Rough figures, taken from calculations and perturbed at random

1. o-HfO2 (Pca21, orthorhombic), lanthanum-yttrium pair (LaHf–YHf): approximate HSE06 hybrid DFT complex binding energy for neutral defects (positive = bound) 0.46 eV
2. alpha-GaN, nitrogen-nitrogen pair (N_i–N_i): approximate HSE06 hybrid DFT complex binding energy for N_i× + N_i• -> (N_i–N_i)• (positive = bound) 1.91 eV
3. periclase (MgO), aluminum-boron pair (AlMg–BMg): approximate HSE06 hybrid DFT (remark: Al_Mg–B_Mg can rearrange into a lower defect) (+2/+1) double donor level below the conduction band 1.15 eV
4. 4H-SiC (P63mc), As on Si's site next to O on C's site: approximate HSE06 hybrid DFT complex binding energy for As_Si• + O_C•• -> (As_Si–O_C)••• (positive = bound) -1.45 eV
5. In2O3 (Ia-3), Ti migration by the interstitial mechanism, bixbyite, charge +4: approximate r2SCAN meta-GGA (remark: In r2SCAN a form with the displaced host atom further from the guest, or the host further rearranged, lies up to 0.2 eV below the lowest compact form) migration energy (E_m) for three-dimensional transport 1.26 eV
6. quartz (SiO2) (P3221, trigonal), aluminum-boron pair (AlSi–BSi): approximate HSE06 hybrid DFT (remark: the host may rearrange around Al_Si–B_Si(+1); the host may rearrange around Al_Si–B_Si(0)) (+1/0) donor level above the valence band 0.47 eV
7. cubic Sc2O3 (Ia-3), N on O's site next to Si on Sc's site: approximate HSE06 hybrid DFT (remark: N_O–Si_Sc(+6) may not be converged; the host may rearrange around N_O–Si_Sc(+6)) complex binding energy for N_O•••• + Si_Sc• + h⁺ -> (N_O–Si_Sc)•••••• (positive = bound) 1.36 eV
8. c-Si, gold-boron pair (AuSi–BSi): approximate HSE06 hybrid DFT complex binding energy for Au_Si• + B_Si′ -> (Au_Si–B_Si)× (positive = bound) 0.14 eV
9. BeO (P63mc), S migration by the interstitial mechanism, wurtzite, charge +2: approximate r2SCAN meta-GGA migration energy (E_m) parallel to [1 1 0] 0.87 eV
10. diamond (C), divacancy (VC–VC): approximate HSE06 hybrid DFT complex binding energy for V_C× + V_C• -> (V_C–V_C)• (positive = bound) 4.12 eV
11. zircon-type HfSiO4, diffusion of the N_O-V_O complex, charge state +1: approximate HSE06 hybrid DFT (remark: In r2SCAN a form with the empty site further from the guest, or the host further rearranged, lies up to 0.4 eV below the lowest compact form) migration energy (E_m) parallel to [1 0 0] 2.23 eV
12. rhombohedral YOF, diffusion of interstitial zinc, charge state +2: approximate r2SCAN meta-GGA E_mig within the (0 0 1) plane 2.5 eV
13. beta-Ga2O3 (C2/m, monoclinic), aluminum-beryllium pair (AlGa–BeGa): approximate HSE06 hybrid DFT complex binding energy for neutral defects (positive = bound) 0.15 eV
14. hexagonal BN, diffusion of interstitial oxygen, charge state 0: approximate r2SCAN meta-GGA E_mig within the (0 0 1) plane 0.86 eV
15. orthorhombic YF3, diffusion of interstitial potassium, charge state +1: approximate HSE06 hybrid DFT migration energy (E_m) parallel to [0 1 0] 0.5 eV
16. 2H-AlN, germanium-lithium pair (GeAl–LiAl): approximate HSE06 hybrid DFT complex binding energy for Ge_Al• + Li_Al× -> (Ge_Al–Li_Al)• (positive = bound) 0.34 eV
17. cuprite Cu2O, diffusion of interstitial antimony, charge state +1: approximate r2SCAN meta-GGA (remark: The lowest form's or the saddle's largest moves, in the smaller cell and then in HSE06, add up to over 0.8 Å, so HSE06's value is less sure; In HSE06, in the smaller cell, the end of a hop relaxed to below the form that HSE06's barrier counts from, so that barrier may be too low by about 0.2 eV) migration energy (E_m) for three-dimensional transport 0.52 eV
18. theta-Al2O3 (C2/m, monoclinic), fluorine-gallium pair (FO–GaAl): approximate HSE06 hybrid DFT (+1/−1) transition level above the valence band 5.13 eV
19. B4 ZnO, copper-fluorine pair (CuZn–FO): approximate HSE06 hybrid DFT (+1/0) donor level above the valence band 2.25 eV
20. alpha-quartz GeO2, yttrium-hydrogen pair (Y_Ge–H_i): approximate HSE06 hybrid DFT (remark: the host may rearrange around Y_Ge–H_i(+2)) (+2/+1) double donor level below the conduction band 4.46 eV
21. Ge (Fd-3m), N migration by the vacancy mechanism, diamond-cubic, on Ge's site, paired with a vacancy of Ge, charge -2, unpaired electrons: 1: approximate r2SCAN meta-GGA (remark: The search reached its limit of time before it had tried every likely hop, so a lower path is likelier than usual; r2SCAN's barrier changed by +0.30 eV from the smaller supercell to the larger, so it may not be converged in the cell's size; At the lowest form or the saddle a carrier is only weakly bound, and spreads over much of the supercell) migration energy (E_m) for three-dimensional transport 2.43 eV
22. zinc blende GaSb, diffusion of the Ge_Ga-V_Ga complex, charge state -2: approximate HSE06 hybrid DFT migration energy (E_m) for three-dimensional transport 2.08 eV
23. HfZrO4 (Pc, monoclinic), nitrogen-tungsten pair (NO–WHf), chemically ordered alloy: approximate HSE06 hybrid DFT (remark: a level of N_O–W_Hf may be missing) complex binding energy for neutral defects (positive = bound) 2.25 eV
24. InGaZnO4 (P2/m, monoclinic), aluminum-hafnium pair (AlGa–HfIn), chemically ordered alloy: approximate HSE06 hybrid DFT complex binding energy for n-type limit, E_F = E_c (positive = bound) 0.35 eV